A machine-learned model estimated all of the following values to approximate the stated functional; they are not calculations or measurements. Some random noise has been added.

Evaluating the binding energy (neutral pair relative to its separate neutral parts, positive if bound) for interstitial vanadium and one Ag atom in place of a host Ge atom in adjacent positions in the SiGe lattice with surrogate HSE06 gives 1.73 eV.
Note that the surrogate r2SCAN film-substrate work of separation (including relaxation, with the impurity remaining on the surface where it is more stable) for the W(110)/ZrC(110) (rock salt structure) boundary decorated with S at a dose of 8.0e14 cm^-2 (remark: not checked against measurements) is about 1.08 J/m².
Note that the surrogate HSE06 pair binding strength (energy by which the neutral pair lies below its separate neutral constituents) for Br at a site normally held by O adjacent to Al occupying one Hf site in monoclinic HfO2 is 5.88 eV.
Question: For F substituting for O and one S atom in place of a host O atom in adjacent positions in the In2O3 (Ia-3) lattice (remark: all defects neutral), what is the binding energy in surrogate HSE06? Answer: 0.0 eV.
For an interstitial Zr atom and Zn at an interstitial site on neighbouring sites in bulk 2H-WSe2, the surrogate HSE06 neutral binding energy (referenced to the two isolated neutral defects, positive if pairing is favoured) is about 0.73 eV.
For the first-neighbour pair formed by B occupying one Mo site and As at a site normally held by Mo in monolayer MoSe2, the binding energy (separated minus paired, all defects neutral) expected from surrogate HSE06 is 1.4 eV.
If you need the neutral binding energy (referenced to the two isolated neutral defects, positive if pairing is favoured) for one H atom in an interstitial position paired with the Pd_i defect at nearest-neighbour distance in SiO2, surrogate HSE06 gives 2.2 eV.
In surrogate r2SCAN, the interfacial dopant segregation energy associated with Si occupying one Ge site where Mo3Ge (A15) meets Ge(111) (remark: an idealized interface) is about -0.7 eV.
Our surrogate HSE06 estimate of the trap binding energy (last interstitial only, all species neutral, positive if trapped) for B at an interstitial site attached to the vacancy-dopant cluster S3V in germanium is 2.2 eV.
Entry for the Zr_i defect at the interface of RhO2 on Si(110) (remark: an idealized interface): surrogate r2SCAN dopant segregation energy (positive if the dopant prefers the semiconductor interior to every interface site) = about -2.5 eV.
Turning to an interstitial Zn atom at the interface between amorphous Hf2La2O7 and Si(001) (remark: an idealized interface; a learned potential made the glass), the surrogate r2SCAN interface segregation energy amounts to -1.8 eV.
Turning to a cluster of three B and one Zn substituted next to a vacancy in silicon, the surrogate HSE06 cluster binding energy (isolated neutral vacancy and dopants minus the neutral cluster) amounts to about 3.5 eV.
The surrogate HSE06 number for the defect-pair binding energy of the nearest-neighbour pair of a single H atom replacing O and Fe on the Zr sublattice in zircon, ZrSiO4 (remark: all defects neutral) is about 2.2 eV.
The work of separation after relaxation for Pb(001) on C40-type TaSi2(10-11) with 7.2 S atoms per square nanometre where the two meet (remark: this method has passed no lab check, and failed one on pairs that react), according to surrogate r2SCAN+rVV10, is about 0.5 J/m².
Q: What is the surrogate r2SCAN+rVV10 relaxed interfacial work of separation for an overlayer of Ag(111) on rutile-type GeO2(101) with 3.2 H atoms per square nanometre at the buried interface (remark: this method failed a lab check: a work of adhesion's change between two substrates)? A: 0.79 J/m2.
As for the 1NN complex of the Ru interstitial with a single Na atom replacing Si in silicon, the pair binding strength (energy by which the neutral pair lies below its separate neutral constituents) with surrogate HSE06 comes out at about 2.92 eV.
Density functional theory with surrogate r2SCAN puts the solute segregation energy (energy with the dopant at its preferred interface site less that with it in the semiconductor) for the W_i defect at the junction of Ta and Si(110) (remark: an idealized interface) at -3.3 eV.
